These calculated values have been blurred a little, so none is exact

1. monoclinic HfO2 (space group P21/c), S on O's site next to a vacancy of O: approximate HSE (remark: a level of S_O–v_O may be missing) (0/+) defect level above the top of the valence band 4.68 eV
2. sapphire (aluminum(III) oxide), Si-for-Al substitution complexed with an Y-for-Al substitution (SiAl–YAl): approximate HSE (-/+) defect level above the top of the valence band 6.35 eV
3. wurtzite GaN (space group P63mc), C on N's site next to Li on Ga's site: approximate HSE (remark: C_N–Li_Ga can rearrange into a lower defect) binding energy E_b (neutral pair from neutral constituents, energy released on pairing) 1.47 eV
4. baddeleyite (zirconium(IV) oxide), Ge-for-Zr substitution complexed with a Ti-for-Zr substitution (GeZr–TiZr): approximate HSE (remark: the host may rearrange around Ge_Zr–Ti_Zr(+2); the host may rearrange around Ti_Zr(+2)) binding energy E_b (Fermi level at the host's own trapped hole's level, energy released on pairing) 0.62 eV
5. Si (elemental silicon), substitutional Al atom complexed with a substitutional In atom (AlSi–InSi): approximate HSE (-/0) defect level below the bottom of the conduction band 0.86 eV
6. AlN (aluminium nitride), C-for-N substitution complexed with an O-for-N substitution (CN–ON): approximate HSE (2-/0) defect level above the top of the valence band 5.34 eV
7. α-quartz silicon(IV) oxide, C-for-Si substitution complexed with a Ga-for-Si substitution (CSi–GaSi): approximate HSE (-/0) defect level below the bottom of the conduction band 5.62 eV
8. 4H-carborundum (space group #186), Mg-for-Si substitution complexed with a Ti-for-Si substitution (MgSi–TiSi): approximate HSE binding energy E_b (neutral pair from neutral constituents, energy released on pairing) 0.15 eV